Formula; Space group; Functional; Maximum effective transverse piezoelectric coefficient e31,f [C/m2]
Cu2HgSiTe3S; #8; ML-r2SCAN+rVV10 and r2SCAN; 0.49
Y12Sc8C15; #158; ML-r2SCAN; 1.09